Properties predicted by machine learning for known or invented materials (not first-principles results)

Q: What does ML-r²SCAN give for HfTi14Zn5Cu2 in P4/mmm?
A: The plasma frequency is 2.40 eV.

Task: estimate the ML-r²SCAN result for La6InSe5 in P3m1.
Answer: plasma frequency 2.66 eV

Q: What does ML-r²SCAN give for TaTiMo7W7 in Fm-3m?
A: The plasma frequency is 6.44 eV.

Task: estimate the ML-r²SCAN result for Li2Hf3Cr12Ag in I4/mmm.
Answer: plasma frequency 1.99 eV